a-Ti14.7Ca9.8Y6.8Si6.4O62.3 by ML-r2SCAN (remark: a learned potential made the glass) -> static dielectric constant 16.2
ordered Mg4Sb2Te0.75Se2.25 [#173], (11-20) surface plane by ML-r2SCAN -> surface energy 0.45 J/m2
Pb2ZrSnO6 [#8], (010) surface plane by ML-r2SCAN -> surface energy 1.09 J/m2
InSb3S6 [#160] by ML-r2SCAN+rVV10 (remark: without LO-TO splitting) -> highest zone-center phonon 313 cm-1
Ca6Te2SeS3 [Cmc21] by ML-r2SCAN and r2SCAN+rVV10 -> electronic permittivity 5.16
In0.375Al0.1875Ga0.4375As/In0.125Al0.375Ga0.5Sb heterojunction, coherently strained to (001)-oriented GaAs0.5Sb0.5 by ML-HSE06+SOC (remark: this method failed a lab check) -> electron barrier from the first layer into the second 0.65 eV
Zr3Mn2Pd [#123], (201) surface plane by ML-r2SCAN -> work function 3.67 eV
FeWP metallic glass (atomic ratio Fe:W:P = 61:19:20) by ML-r2SCAN (remark: a learned potential made the glass; the modulus is about 15% above a fully relaxed glass's) -> Young's modulus 162 GPa
1L Sb2Te3/Y(0001) interface by ML-r2SCAN+rVV10 -> unrelaxed work of separation 3.94 J/m²
Ag2CdSiS4 [#31], silver vacancy hopping, ion charge: 1, path: the easiest by ML-r2SCAN on a learned potential's paths -> migration barrier 0.50 eV
Ba2SiP2Se3 [#36] by ML-r2SCAN -> estimated band gap 1.25 eV
C8H7Br2NO [#14], antisite hydrogen on the nitrogen sublattice (H_N) by ML-DD-RSH-CAM (remark: further charges may be stable) -> transition level above valence band (0/-1) 4.08 eV
Hf2V5Ga6Ni4Pd [Pmmm] by ML-r2SCAN -> bulk modulus 153 GPa
Si2GeAsW12 [Cmce] by ML-r2SCAN -> resistivity at 300 K 34.1 μΩ cm
neodymium phosphate [#141] by ML-HSE06 -> electronic permittivity 3.00
InO(OH) [Pmn21], at 300 K by ML-r2SCAN -> isotopically pure lattice thermal conductivity 18.4 W/(m K)